crystal, space group, system, method, work function [eV]
Mg3Ge2, P4/mbm, (310) surface, ML-r2SCAN+rVV10, 3.95
Ba3Pr3SiGe2(0001) slab, #163, -, ML-r2SCAN, 2.18
Zr8Sc3Bi7N4(10-10) slab, #150, -, ML-r2SCAN, 3.86
CsBa3Ir6O19, R3, (40-41) surface, ML-r2SCAN, 4.96